ML-r2SCAN gives CaOs(BO3)2 in R-3, #148 a hole effective mass mh* of 6 m_0.
ML-r2SCAN gives CdScInS4 in Imma, #74 a hole effective mass mh* of 1.0 m_0.
ML-r2SCAN+rVV10 gives Rb2Ag2SnTe4 in Fmm2, #42 a hole effective mass mh* of 0.6 m_0.
ML-r2SCAN predicts that Y4O4Se3 in Amm2, #38 has a hole effective mass mh* of 0.5 m_0.
ML-r2SCAN predicts that KNaS2O2 in Immm has a hole effective mass mh* of 2.6 m_0.
ML-r2SCAN+rVV10 gives Na2NbSe3 in P-1, #2 a hole effective mass mh* of 4 m_0.
ML-r2SCAN gives NaK2CeSb2 in P-3m1 a hole effective mass mh* of 7 m_0.
ML-r2SCAN predicts that NaVO3 in P2_1/c, #14 has a hole effective mass mh* of 11 m_0.
ML-r2SCAN gives CaMg2AsSb in P3m1 a hole effective mass mh* of 0.5 m_0.
ML-r2SCAN+rVV10 gives Na5InTe3 in Pnma, #62 a hole effective mass mh* of 1.4 m_0.
ML-r2SCAN+rVV10 gives MgZn3N2I2 in P4mm, #99 a hole effective mass mh* of 1.0 m_0.
ML-r2SCAN+rVV10 gives ThPo2 in P-3m1, #164 a hole effective mass mh* of 0.7 m_0.
ML-r2SCAN gives LaAu5S4 in P-1, #2 a hole effective mass mh* of 0.8 m_0.
ML-r2SCAN+U gives Y2MgCoO6 in R-3, #148 a hole effective mass mh* of 2.5 m_0.
ML-r2SCAN predicts that Ru(PO4)2 in Pnma, #62 has a hole effective mass mh* of 6 m_0.
ML-r2SCAN gives CaPbCdHfO6 in R3, #146 a hole effective mass mh* of 4 m_0.